ML-r²SCAN predicts that amorphous Nb79Si21 oxide (remark: a learned potential made the glass) has a static dielectric constant of 16.9.

ML-r²SCAN predicts that Sb$_{27}$Te$_{13}$Zn$_{60}$ glass (remark: a learned potential made the glass) has a static dielectric constant of 22.6.

ML-r²SCAN gives Hf$_{0.68}$Al$_{0.32}$O$_x$N$_y$ glass (N/(N+O) = 0.12) (remark: a learned potential made the glass) a static dielectric constant of 17.1.

ML-r²SCAN predicts that TiO$_2$-Ta$_2$O$_5$-Nb$_2$O$_5$ glass (18.8 mol% Ta$_2$O$_5$ and 6.3 mol% Nb$_2$O$_5$, balance TiO$_2$) (remark: a learned potential made the glass) has a static dielectric constant of 26.0.

ML-r²SCAN predicts that Ge$_{21}$Sb$_{25}$Se$_{54}$ glass (remark: a learned potential made the glass) has a static dielectric constant of 20.8.

ML-r²SCAN predicts that La$_{0.9}$Ba$_{0.1}$O$_{1.45}$ glass (remark: a learned potential made the glass) has a static dielectric constant of 24.9.

ML-r²SCAN predicts that amorphous Ti64Sr32Y4 oxide (remark: a learned potential made the glass) has a static dielectric constant of 20.2.

ML-r²SCAN predicts that HfO$_2$-PbO-SiO$_2$ glass (18 mol% PbO and 14 mol% SiO$_2$, balance HfO$_2$) (remark: a learned potential made the glass) has a static dielectric constant of 17.2.

ML-r²SCAN predicts that C$_{13}$Fe$_{64}$N$_{23}$ glass (2.402 g/cm3) (remark: a learned potential made the glass) has a static dielectric constant of 13.8.

ML-r²SCAN predicts that In$_2$O$_3$-Nb$_2$O$_5$ glass (47 mol% Nb$_2$O$_5$, balance In$_2$O$_3$) (remark: a learned potential made the glass) has a static dielectric constant of 19.6.

ML-r²SCAN predicts that Ta$_2$O$_5$-Al$_2$O$_3$ glass (46 mol% Al$_2$O$_3$, balance Ta$_2$O$_5$) (remark: a learned potential made the glass) has a static dielectric constant of 12.7.

ML-r²SCAN gives Sc$_2$O$_3$-SrO-La$_2$O$_3$ glass (37.4 mol% SrO and 10.6 mol% La$_2$O$_3$, balance Sc$_2$O$_3$) (remark: a learned potential made the glass) a static dielectric constant of 18.8.

ML-r²SCAN gives In$_2$O$_3$-SiO$_2$-Ga$_2$O$_3$-WO$_3$ glass (25.3 mol% In$_2$O$_3$, 20.5 mol% WO$_3$ and 11.6 mol% Ga$_2$O$_3$, balance SiO$_2$) (remark: a learned potential made the glass) a static dielectric constant of 9.9.

ML-r²SCAN gives TiO$_2$-GeO$_2$-Al$_2$O$_3$ glass (28.2 mol% GeO$_2$ and 13 mol% Al$_2$O$_3$, balance TiO$_2$) (remark: a learned potential made the glass) a static dielectric constant of 15.6.

ML-r²SCAN predicts that amorphous La47Zr40Se13 oxynitride with 18% N (remark: a learned potential made the glass) has a static dielectric constant of 24.2.

ML-r²SCAN predicts that Y$_2$O$_3$-Ga$_2$O$_3$-Ta$_2$O$_5$ glass (30 mol% Ga$_2$O$_3$ and 19 mol% Ta$_2$O$_5$, balance Y$_2$O$_3$) (remark: a learned potential made the glass) has a static dielectric constant of 17.3.